Machine-learning estimates, not calculations

* cubic In2O3, Ta on the In site paired with W on the In site: ML-estimated hybrid DFT (HSE06) binding energy of the complex (Fermi level at the host's own trapped hole's level, isolated defects minus complex) -1.73 eV
* cubic diamond (C), Bi substitutional paired with an O substitutional: ML-hybrid DFT (HSE06) binding energy of the complex (Bi_C^{1-} + O_C^{0} -> (Bi_C–O_C)^{1-}, isolated defects minus complex) 5.47 eV
* zinc-blende BAs, diffusion of interstitial Zr, 2+ charge state: surrogate DFT (r2SCAN) migration barrier 2.44 eV
* cubic BN, Mn on the B site paired with a B vacancy: ML-hybrid DFT (HSE06) binding energy of the complex (Mn_B^{0} + V_B^{0} -> (Mn_B–V_B)^{0}, isolated defects minus complex) 2.42 eV
* Si2N2O in Cmc21, Se on the N site paired with W on the Si site: ML-predicted hybrid DFT (HSE06) (remark: shallow levels aren't counted) E(3+/2+) - E_VBM 1.37 eV
* α-quartz GeO2, diffusion of interstitial B, 3+ charge state: estimated DFT (r2SCAN) migration barrier 0.85 eV
* beta-Ga2O3 in C2/m, Ca on Ga's site next to Te on O's site: surrogate hybrid DFT (HSE06) binding energy of the complex (Ca_Ga^{1-} + Te_O^{0} -> (Ca_Ga–Te_O)^{1-}, isolated defects minus complex) 0.06 eV
* MgO in Fm-3m, C on O's site next to interstitial Cu: estimated hybrid DFT (HSE06) (remark: shallow levels aren't counted) E(2+/1+) - E_VBM 2.13 eV
* monoclinic HfO2, I on the O site paired with a Hf vacancy: ML-predicted hybrid DFT (HSE06) binding energy of the complex (I_O^{1+} + V_Hf^{2-} -> (I_O–V_Hf)^{1-}, isolated defects minus complex) 5.21 eV
* zinc-blende InP, diffusion of interstitial C, 4+ charge state: ML-DFT (r2SCAN) migration barrier 1.71 eV
* wurtzite ZnO, Sc on the Zn site paired with Ti on the Zn site: ML-predicted hybrid DFT (HSE06) binding energy of the complex (E_F at the VBM, isolated defects minus complex) -0.84 eV
* 4H-SiC in P63mc, S on the Si site paired with vanadium on the C site: ML-estimated hybrid DFT (HSE06) binding energy of the complex (neutral defects, isolated defects minus complex) 1.92 eV
* wurtzite GaN, Sn on the Ga site paired with a F interstitial defect: estimated hybrid DFT (HSE06) (remark: shallow levels aren't counted) E(2+/0) - E_VBM 0.12 eV
* corundum (Al2O3), Sn on the Al site paired with a Ni interstitial defect: ML-predicted hybrid DFT (HSE06) (remark: shallow levels aren't counted) E(4+/3+) - E_VBM 0.21 eV
* ZnTe in F-43m, Al on the Zn site paired with C on the Zn site: ML-estimated hybrid DFT (HSE06) binding energy of the complex (Al_Zn^{1+} + C_Zn^{2+} -> (Al_Zn–C_Zn)^{3+}, isolated defects minus complex) -0.41 eV
* 2H-WSe2 in P63/mmc, As on the W site paired with Ta on the W site: ML-hybrid DFT (HSE06) binding energy of the complex (neutral defects, isolated defects minus complex) 0.53 eV
* Si-I, Zr substitutional paired with a H interstitial defect: ML-hybrid DFT (HSE06) binding energy of the complex (Zr_Si^{0} + H_i^{1-} -> (Zr_Si–H_i)^{1-}, isolated defects minus complex) 0.61 eV
* monoclinic ZrO2, Y on the Zr site paired with a native O interstitial: ML-hybrid DFT (HSE06) binding energy of the complex (E_F at midgap, isolated defects minus complex) 0.03 eV
* zinc-blende Si0.5Ge0.5, Se on the Ge site paired with an O interstitial defect, ordered alloy: ML-predicted hybrid DFT (HSE06) binding energy of the complex (Se_Ge^{1+} + O_i^{0} -> (Se_Ge–O_i)^{1+}, isolated defects minus complex) 0.28 eV
* alpha-Ge, P substitutional paired with a Te substitutional: ML-hybrid DFT (HSE06) (remark: shallow levels aren't counted) E_CBM - E(2+/1+) 0.6 eV
* HfSiO4 in I41/amd, Mo on the Si site paired with an O vacancy: ML-hybrid DFT (HSE06) binding energy of the complex (Mo_Si^{1-} + V_O^{1-} -> (Mo_Si–V_O)^{2-}, isolated defects minus complex) 2.8 eV
* zinc-blende ZnS, diffusion of interstitial Be, neutral charge state: surrogate hybrid DFT (HSE06) migration barrier 0.92 eV
* InGaZnO4 in P2/m, P on the O site paired with a vanadium interstitial defect, ordered alloy: ML-predicted hybrid DFT (HSE06) (remark: shallow levels aren't counted) E_CBM - E(2+/1+) 0.7 eV
* zircon-type ZrSiO4, P on the Si site paired with Sn on the Si site: ML-estimated hybrid DFT (HSE06) binding energy of the complex (E_F at the VBM, isolated defects minus complex) 0.02 eV